Crystal	Functional	Remark	Young's modulus (Y) [GPa]
amorphous FeHfB alloy (atomic ratio Fe:Hf:B = 80:6:14)	ML-r²SCAN	a learned potential made the glass; the modulus is about 15% above a fully relaxed glass's	154
amorphous FeCoAlZr alloy (atomic ratio Fe:Co:Al:Zr = 34:26:24:16)	ML-r²SCAN	a learned potential made the glass; the modulus is about 15% above a fully relaxed glass's	128